Estimated by a model fitted to DFT

diamond (C), sulfur-nitrogen pair (S<sub>C</sub>–N<sub>i</sub>) by ML-HSE => E<sub>b</sub> for S<sub>C</sub> (q = +1) + N<sub>i</sub> (q = 0) → (S<sub>C</sub>–N<sub>i</sub>) (q = +1) (isolated defects minus complex) 3.43 eV
ZnO, sodium-beryllium pair (Na<sub>Zn</sub>–Be<sub>i</sub>) by ML-predicted HSE => E<sub>b</sub> for neutral defects (isolated defects minus complex) 4.11 eV
CuAu-I ordered InGaAs2 (space group P-4m2), interstitial Mn next to interstitial N, an ordered alloy by ML-predicted HSE => E<sub>b</sub> for neutral defects (isolated defects minus complex) 1.29 eV
α-quartz GeO<sub>2</sub> (space group P3<sub>1</sub>21, No. 152), complex of a titanium-on-germanium substitution and vanadium in an interstitial position by ML-predicted HSE => E<sub>b</sub> for neutral defects (isolated defects minus complex) 0.45 eV
alpha-Al<sub>2</sub>O<sub>3</sub> (space group R-3c, No. 167), scandium-oxygen pair (Sc<sub>Al</sub>–O<sub>i</sub>) by ML-estimated HSE => E<sub>b</sub> for Sc<sub>Al</sub> (q = +1) + O<sub>i</sub> (q = +1) → (Sc<sub>Al</sub>–O<sub>i</sub>) (q = +2) (isolated defects minus complex) 0.55 eV
AlN, chlorine-carbon pair (Cl<sub>N</sub>–C<sub>i</sub>) by ML-HSE => E<sub>b</sub> for E<sub>F</sub> = E<sub>v</sub> + E<sub>g</sub>/2 (isolated defects minus complex) 1.33 eV
rhombohedral LaAlO<sub>3</sub>, carbon-cadmium pair (C<sub>O</sub>–Cd<sub>Al</sub>) by ML-HSE => E<sub>b</sub> for C<sub>O</sub> (q = +2) + Cd<sub>Al</sub> (q = -1) → (C<sub>O</sub>–Cd<sub>Al</sub>) (q = +1) (isolated defects minus complex) 1.06 eV
diamond-cubic Ge (space group Fd-3m), Cl on Ge's site next to P on Ge's site by estimated HSE => E<sub>b</sub> for Cl<sub>Ge</sub> (q = 0) + P<sub>Ge</sub> (q = +1) → (Cl<sub>Ge</sub>–P<sub>Ge</sub>) (q = +1) (isolated defects minus complex) 1.03 eV
low quartz (SiO<sub>2</sub>), carbon-vacancy pair (C<sub>O</sub>–V<sub>Si</sub>) by estimated HSE => E<sub>b</sub> for E<sub>F</sub> = E<sub>v</sub> + E<sub>g</sub>/2 (isolated defects minus complex) 6.77 eV
monoclinic ZrO<sub>2</sub> (space group P2<sub>1</sub>/c, No. 14), aluminum-manganese pair (Al<sub>Zr</sub>–Mn<sub>Zr</sub>) by ML-HSE => E<sub>b</sub> for Al<sub>Zr</sub> (q = 0) + Mn<sub>Zr</sub> (q = +1) → (Al<sub>Zr</sub>–Mn<sub>Zr</sub>) (q = +1) (isolated defects minus complex) 0.59 eV
h-BN, tungsten-hydrogen pair (W<sub>B</sub>–H<sub>i</sub>) by ML-HSE => E<sub>b</sub> for W<sub>B</sub> (q = +1) + H<sub>i</sub> (q = +1) → (W<sub>B</sub>–H<sub>i</sub>) (q = +2) (isolated defects minus complex) 1.34 eV
monoclinic HfO<sub>2</sub> (space group P2<sub>1</sub>/c, No. 14), calcium-selenium pair (Ca<sub>Hf</sub>–Se<sub>O</sub>) by ML-estimated HSE => E<sub>b</sub> for neutral defects (isolated defects minus complex) 2.94 eV
cubic BAs (space group F-43m, No. 216), beryllium-niobium pair (Be<sub>B</sub>–Nb<sub>B</sub>) by ML-predicted HSE => E<sub>b</sub> for neutral defects (isolated defects minus complex) 1.68 eV
GaAs, nickel-oxygen pair (Ni<sub>i</sub>–O<sub>i</sub>) by ML-estimated HSE => E<sub>b</sub> for n-type limit, E<sub>F</sub> = E<sub>c</sub> (isolated defects minus complex) 0.33 eV
4H-SiC (space group P63mc), Au on Si's site next to S on Si's site by ML-HSE => E<sub>b</sub> for Au<sub>Si</sub> (q = 0) + S<sub>Si</sub> (q = +2) → (Au<sub>Si</sub>–S<sub>Si</sub>) (q = +2) (isolated defects minus complex) 0.54 eV
Si, copper-manganese pair (Cu<sub>i</sub>–Mn<sub>i</sub>) by ML-HSE => E<sub>b</sub> for Cu<sub>i</sub> (q = +1) + Mn<sub>i</sub> (q = +1) → (Cu<sub>i</sub>–Mn<sub>i</sub>) (q = +2) (isolated defects minus complex) 0.1 eV
ZrSiO4 (space group I41/amd), F on O's site next to S on O's site by ML-estimated HSE => E<sub>b</sub> for F<sub>O</sub> (q = +1) + S<sub>O</sub> (q = 0) → (F<sub>O</sub>–S<sub>O</sub>) (q = +1) (isolated defects minus complex) 0.29 eV
InGaZnO4 (space group P2/m), Ba on Ga's site next to Re on Ga's site, an ordered alloy by ML-estimated HSE => E<sub>b</sub> for Ba<sub>Ga</sub> (q = -1) + Re<sub>Ga</sub> (q = +2) → (Ba<sub>Ga</sub>–Re<sub>Ga</sub>) (q = +1) (isolated defects minus complex) 0.76 eV
bixbyite In<sub>2</sub>O<sub>3</sub> (space group Ia-3, No. 206), vacancy-lithium pair (V<sub>In</sub>–Li<sub>i</sub>) by surrogate HSE => E<sub>b</sub> for V<sub>In</sub> (q = -3) + Li<sub>i</sub> (q = +1) → (V<sub>In</sub>–Li<sub>i</sub>) (q = -2) (isolated defects minus complex) 2.63 eV
Si<sub>2</sub>N<sub>2</sub>O (space group Cmc2<sub>1</sub>, No. 36), magnesium-nitrogen pair (Mg<sub>Si</sub>–N<sub>O</sub>) by ML-predicted HSE => E<sub>b</sub> for Mg<sub>Si</sub> (q = -2) + N<sub>O</sub> (q = 0) → (Mg<sub>Si</sub>–N<sub>O</sub>) (q = -2) (isolated defects minus complex) -0.07 eV
GaN, niobium-phosphorus pair (Nb<sub>Ga</sub>–P<sub>N</sub>) by ML-predicted HSE => E<sub>b</sub> for Nb<sub>Ga</sub> (q = +2) + P<sub>N</sub> (q = 0) → (Nb<sub>Ga</sub>–P<sub>N</sub>) (q = +2) (isolated defects minus complex) 0.14 eV
2H-WS<sub>2</sub>, cadmium-iron pair (Cd<sub>W</sub>–Fe<sub>i</sub>) by ML-predicted HSE => E<sub>b</sub> for Cd<sub>W</sub> (q = -3) + Fe<sub>i</sub> (q = +1) → (Cd<sub>W</sub>–Fe<sub>i</sub>) (q = -2) (isolated defects minus complex) 1.87 eV
HfSiO<sub>4</sub> (space group I4<sub>1</sub>/amd, No. 141), molybdenum-hydrogen pair (Mo<sub>Si</sub>–H<sub>i</sub>) by ML-estimated HSE => E<sub>b</sub> for Mo<sub>Si</sub> (q = +1) + H<sub>i</sub> (q = +1) → (Mo<sub>Si</sub>–H<sub>i</sub>) (q = +2) (isolated defects minus complex) -0.33 eV
zinc-blende SiGe, beryllium-sulfur pair (Be<sub>Si</sub>–S<sub>Ge</sub>), an ordered alloy by estimated HSE => E<sub>b</sub> for Be<sub>Si</sub> (q = -2) + S<sub>Ge</sub> (q = +2) → (Be<sub>Si</sub>–S<sub>Ge</sub>) (q = 0) (isolated defects minus complex) 1.91 eV
GaP, nitrogen-fluorine pair (N<sub>P</sub>–F<sub>i</sub>) by ML-predicted HSE => E<sub>b</sub> for neutral defects (isolated defects minus complex) 0.47 eV
β-Ga2O3 (space group C2/m), Ti on Ga's site next to interstitial Be by ML-predicted HSE => E<sub>b</sub> for E<sub>F</sub> = E<sub>v</sub> + E<sub>g</sub>/2 (isolated defects minus complex) -0.76 eV
alpha-SnO (space group P4/nmm), Cl on O's site next to a vacancy of O by estimated HSE => E<sub>b</sub> for p-type limit, E<sub>F</sub> = E<sub>v</sub> (isolated defects minus complex) -0.12 eV
bromellite (BeO), vacancy-cobalt pair (V<sub>Be</sub>–Co<sub>i</sub>) by ML-predicted HSE => E<sub>b</sub> for V<sub>Be</sub> (q = -1) + Co<sub>i</sub> (q = +2) → (V<sub>Be</sub>–Co<sub>i</sub>) (q = +1) (isolated defects minus complex) 3.9 eV
ceria (CeO2) (space group Fm-3m), P on Ce's site next to a vacancy of O by surrogate HSE => E<sub>b</sub> for P<sub>Ce</sub> (q = -1) + V<sub>O</sub> (q = 0) → (P<sub>Ce</sub>–V<sub>O</sub>) (q = -1) (isolated defects minus complex) 0.82 eV
cuprite (Cu<sub>2</sub>O), iron-silicon pair (Fe<sub>Cu</sub>–Si<sub>Cu</sub>) by ML-estimated HSE => E<sub>b</sub> for Fe<sub>Cu</sub> (q = +1) + Si<sub>Cu</sub> (q = +1) → (Fe<sub>Cu</sub>–Si<sub>Cu</sub>) (q = +2) (isolated defects minus complex) -0.4 eV
HfZrO<sub>4</sub> (space group Pc, No. 7), phosphorus-vacancy pair (P<sub>Hf</sub>–V<sub>Hf</sub>), an ordered alloy by ML-predicted HSE => E<sub>b</sub> for P<sub>Hf</sub> (q = +1) + V<sub>Hf</sub> (q = 0) → (P<sub>Hf</sub>–V<sub>Hf</sub>) (q = +1) (isolated defects minus complex) 0.89 eV
InP, lutetium-molybdenum pair (Lu<sub>In</sub>–Mo<sub>In</sub>) by estimated HSE => E<sub>b</sub> for neutral defects (isolated defects minus complex) 0.08 eV